Neural-network predictions for materials that may not exist.

With ML-r²SCAN+rVV10 with HSE06 band edges, we obtain for the fcc Cu (111)/trigonal Ge<sub>2</sub>Sb<sub>2</sub>Te<sub>5</sub> (0001) interface (remark: this method failed a lab check) an E<sub>c</sub> − E<sub>F</sub> at the interface of -0.07 eV.
With ML-r²SCAN+rVV10 with HSE06 band edges, we obtain for a film of rhombohedral InF<sub>3</sub> (01-12) on cubic Ge (100), fit 2 a valence band offset E<sub>v</sub>(film) − E<sub>v</sub>(substrate) of -5.83 eV.
Calculations on ScCu (space group P4/mmm, no. 123) with ML-PBEsol+SOC yield a bulk resistivity at room temperature of 21.4 μΩ cm.
Calculations on Rb<sub>4</sub>B<sub>9</sub>S<sub>9</sub> (space group P-1, no. 2) with ML-r²SCAN+rVV10 yield an average electron effective mass of 1.85 m₀.
Calculations on a two-layer FeTe slab with ML-r²SCAN+rVV10 (remark: this method failed a lab check) yield an ideal work of separation of 0.324 J m-2.
Calculations on cubic ZnS (111)B deposited on cubic NiMnSb (100) with ML-r²SCAN+rVV10 (remark: this method failed a lab check) yield a work of separation W<sub>sep</sub> of 2.20 J m-2.
Calculations on Li2Mg5Ti3O5N3F2 (space group P4/mmm) with ML-rev-vdW-DF2 yield a ΔE<sub>f</sub> of -2.57 eV/atom.
With ML-HSE06, we obtain for CrAs<sub>2</sub>O<sub>6</sub> (space group C2/c, no. 15) an ε<sub>inf</sub> of 3.39.
Calculations on WHg<sub>2</sub>S<sub>4</sub> (space group C2/c, no. 15) with ML-r²SCAN yield a static ε<sub>r</sub> of 14.2.
Calculations on H vacancy in NiCl2·6H2O (space group C2/m) (in the growth that favours it most) with ML-r²SCAN with HSE06 band edges (remark: further charges may be stable) yield an E<sub>form</sub> (E<sub>F</sub> at midgap) of 0.79 eV.
With ML-r²SCAN with HSE06 band edges, we obtain for a Ga vacancy (V<sub>Ga</sub>) in HfGa<sub>2</sub>ZnN<sub>4</sub> (space group I-42m, no. 121) (remark: further charges may be stable) a charge-state transition level (0/-1) referenced to the VBM of 1.56 eV.
With ML-r²SCAN+rVV10, we obtain for bilayer GeTe2 (remark: this method failed a lab check) an ideal work of separation of 0.334 J m-2.